{"compound": "Cu11 Mg3", "space_group": "Immm", "method": "ML-DFT-r2SCAN", "shear modulus [GPa]": 42.6}
{"compound": "Au6 Fe1", "space_group": "C2/m", "method": "ML-DFT-r2SCAN", "shear modulus [GPa]": 23.8}
{"compound": "ordered Ba₀.₂₅Sr₀.₅Ca₀.₂₅H₂", "space_group": "Pmn2₁", "method": "ML-DFT-r2SCAN", "shear modulus [GPa]": 23.0}
{"compound": "Sr2Pt4Au3Sb", "space_group": "P-4m2", "method": "ML-DFT-r2SCAN", "shear modulus [GPa]": 21.4}
{"compound": "Mg6Pd5Pt", "space_group": "Immm", "method": "ML-DFT-r2SCAN", "shear modulus [GPa]": 41.3}
{"compound": "Au2 Ba2 Ga1 Pr4", "space_group": "I4/mmm", "method": "ML-DFT-r2SCAN", "shear modulus [GPa]": 13.7}
{"compound": "B4 La1 Mg1 Ni1 Si2", "space_group": "Cmcm", "method": "ML-r2SCAN+rVV10", "shear modulus [GPa]": 97}
{"compound": "Au4 Ir1 Y5", "space_group": "P4/mmm", "method": "ML-DFT-PBEsol", "shear modulus [GPa]": 35.2}
{"compound": "Ni3 Rh3 Ti2", "space_group": "Pmmm", "method": "ML-DFT-r2SCAN", "shear modulus [GPa]": 115}
{"compound": "C9 La3 N3 Ta4 Ti4", "space_group": "I4/mmm", "method": "ML-DFT-r2SCAN", "shear modulus [GPa]": 131}
{"compound": "Ge1 Ni3 O4", "space_group": "Pmn2₁", "method": "ML-DFT-r2SCAN", "shear modulus [GPa]": 32.3}
{"compound": "Cu2 Hf1 La1 Pt2", "space_group": "P4mm", "method": "ML-DFT-r2SCAN", "shear modulus [GPa]": 35.4}